Provenance: each value below was estimated by a machine-learned model emulating the named method, and none was calculated or measured. Some random noise has been added.

As for the Zr interstitial at the interface of Nb3Rh on Si (001) (remark: an idealized interface), the dopant segregation energy (best interface site relative to the semiconductor interior, negative if the interface is preferred) with ML-predicted r2SCAN meta-GGA comes out at -2.4 eV.
System: Ag at an interstitial site in the interfacial region of RhGe/Si (001) (remark: an idealized interface); functional: ML-predicted r2SCAN meta-GGA; segregation energy: -1.9 eV.
We report the ML-predicted r2SCAN meta-GGA segregation energy (negative when the best interface site is more stable than a site inside the semiconductor) for Sn on a host lattice site at the junction of Mo and SiGe (001) (remark: an idealized interface) as -0.7 eV.
For a single F interstitial at the interface of Ni on Si (001) (remark: an idealized interface), ML-predicted r2SCAN meta-GGA gives the segregation energy (final minus initial energy as the dopant leaves the semiconductor interior for the best interface site) as -1.7 eV.
We consider a substitutional Ga atom at the plane of contact between amorphous Y0.8Sr0.2O1.4 and Si (001) (remark: an idealized interface; a learned potential made the glass), for which the ML-predicted r2SCAN meta-GGA minimum segregation energy (interface minus semiconductor interior, at the most favourable site) is -0.2 eV.
Evaluating the dopant segregation energy (best interface site relative to the semiconductor interior, negative if the interface is preferred) for the Ti interstitial at the buried interface of VRh3-covered Si (111) (remark: an idealized interface) with ML-predicted r2SCAN meta-GGA gives -2.7 eV.
